Machine-learning estimates, not calculations

| compound | space group | system | method | migration barrier [eV] |
|---|---|---|---|---|
| rock salt titanium(III) nitride | - | vacancy-mediated Lu diffusion on the N sublattice | ML-r2SCAN meta-GGA | 3.7 |
| wurtzite zinc monoxide | - | vacancy-mediated P diffusion on the O sublattice, q = -1 | ML-estimated r2SCAN meta-GGA | 2.78 |
| cuprite dicopper oxide | - | Be hopping between interstitial positions, q = 0 | ML-r2SCAN meta-GGA | 0.64 |
| bulk 2H-molybdenum(IV) sulfide | - | H hopping between interstitial positions, q = +1 | ML-r2SCAN meta-GGA | 0.84 |
| ordered zinc blende In0.5Ga0.5As | - | Be hopping between interstitial positions, q = 0 | ML-estimated HSE06 hybrid DFT | 0.9 |
| SnO2 | P42/mnm | Ta migration by the interstitial mechanism, rutile, charge +2 | ML-predicted r2SCAN meta-GGA | 1.6 |
| TiSi2 | Fddd | Nb migration by the vacancy mechanism, C54, on Si's site, paired with a vacancy of Si | ML-estimated r2SCAN meta-GGA | 1.63 |
| zircon-type ZrSiO4 | - | Be hopping between interstitial positions, q = +2 | estimated r2SCAN meta-GGA | 0.36 |
| SrTiO3 | I4/mcm | H migration by the interstitial mechanism, tetragonal, charge -1 | surrogate r2SCAN meta-GGA | 0.88 |
| bixbyite scandium(III) oxide | - | Be hopping between interstitial positions, q = +2 | surrogate HSE06 hybrid DFT | 1.69 |
| ZrO2 | P21/c | Ti migration by the interstitial mechanism, monoclinic, charge +3 | ML-r2SCAN meta-GGA | 2.47 |
| ordered crystalline indium gallium zinc oxide | - | Ta hopping between interstitial positions, q = +4 | ML-HSE06 hybrid DFT | 1.48 |
| rutile titanium(IV) oxide | - | Mn hopping between interstitial positions, q = +2 | ML-r2SCAN meta-GGA | 0.85 |
| zinc blende aluminium arsenide | - | vacancy-mediated P diffusion on the As sublattice, q = +3 | ML-HSE06 hybrid DFT | 2.08 |
| LaAlO3 | R-3c | Sb migration by the interstitial mechanism, rhombohedral, charge -1 | ML-estimated r2SCAN meta-GGA | 0.87 |
| rutile germanium oxide | - | vacancy-mediated N diffusion on the O sublattice, q = +3 | surrogate HSE06 hybrid DFT | 2.33 |